# Neural-network predictions for materials that may not exist

When LaRe₂SiB [P3̄m1, #164] is calculated with ML-DFT (r2SCAN), the ΔH_f is -0.39 eV per atom.
When BaInSi [Immm, #71] is calculated with ML-DFT (r2SCAN), the ΔH_f is -0.49 eV per atom.
We ran ML-DFT (r2SCAN) on double perovskite LiLa₂NbO₆ and found that its ΔH_f is -3.34 eV per atom.
We ran ML-DFT (r2SCAN) on Al₃Ga₃O₈ [P4̄3n, #218] and found that its ΔH_f is -2.51 eV per atom.
When CuV₂Se₂S₂ [F4̄3m, #216] is calculated with ML-DFT (r2SCAN), the ΔH_f is -0.90 eV per atom.
We ran ML-r2SCAN+rVV10 on Rb2LiSi2Po4P3 [R-3m] and found that its ΔH_f is -0.38 eV per atom.
When SrPbI₄ [P2/m, #10] is calculated with ML-r2SCAN+rVV10, the ΔH_f is -1.34 eV per atom.
When double perovskite Ca₂SbInO₆ is calculated with ML-r2SCAN+rVV10, the ΔH_f is -2.50 eV per atom.
When Mg₃Cd₂Se₅ [I4̄m2, #119] is calculated with ML-r2SCAN+rVV10, the ΔH_f is -1.15 eV per atom.
We ran ML-DFT (r2SCAN) on Nb₂VN₃ [P6̄m2, #187] and found that its ΔH_f is -1.31 eV per atom.
We ran ML-r2SCAN+rVV10 on Ba2LiTaBe7Rh [R-3m] and found that its ΔH_f is -0.02 eV per atom.
We ran ML-r2SCAN+rVV10 on Co₂NbTe₃ [P2₁/m, #11] and found that its ΔH_f is -0.27 eV per atom.